Machine-learning estimates, not calculations

Within ML-predicted r²SCAN+rVV10, I41md NbP(101) on Pm-3m CsBr(110) (remark: this method failed a lab check: work of separation) is found to have a work of separation of 0.62 J/m².

Within ML-predicted r²SCAN+rVV10, P-6m2 molybdenum phosphide (10-11) with an Immm Nb3B4(001) overlayer is found to have a work of separation of 4.65 J/m².

Within ML-predicted r²SCAN+rVV10, Cmmm BiTi8O7(010) with an I4_1md niobium phosphide (101) overlayer is found to have a work of separation of 2.11 J/m².

Within ML-predicted r²SCAN+rVV10, P63/mmc Tb(10-10) on Pm-3m LuMg(100) is found to have a work of separation of 2.13 J/m².

P6_3/mmc chromium aluminum carbide (0001) with a P-3m1 tantalum hemicarbide (01-11) overlayer was studied in ML-predicted r²SCAN+rVV10, where its work of separation equals 4.83 J/m².

Within ML-predicted r²SCAN+rVV10, I-42m NiSi3P4(101) with a Pmc2_1 ScAlN2(100) [wurtzite (11-20)] overlayer is found to have a work of separation of 1.63 J/m².

Pm-3m Cu3Au(110) with a Fm-3m platinum(111) overlayer was studied in ML-predicted r²SCAN+rVV10, where its work of separation equals 3.54 J/m².

Within ML-predicted r²SCAN+rVV10, Imma BaAg2(011) on Pm-3m Ti3AlC(111) is found to have a work of separation of 1.9 J/m².

C2/c Ba2ZnO3(001) on Pm-3m TlBr(100) was studied in ML-predicted r²SCAN+rVV10, where its work of separation equals 0.62 J/m².

a film of CuPd(110) on aluminum nitride (11−20) was studied in ML-predicted r²SCAN+rVV10 (remark: this method failed its lab check), where its work of separation equals 2.2 J/m².

P6_3/mmc gallium(II) sulfide (0001) with an Im-3m tungsten(110) overlayer was studied in ML-predicted r²SCAN+rVV10 (remark: this method failed a lab check: work of separation), where its work of separation equals 0.88 J/m².

Within ML-predicted r²SCAN+rVV10, I4/mmm Pa(110) on P4/mmm MnPt(110) is found to have a work of separation of 4.16 J/m².